ML-r2SCAN predicts that a (111) slab of Fe<sub>3</sub>Ga (Pm-3m) has an adsorption energy E<sub>ads</sub> of O at the r2SCAN level of -0.73 eV.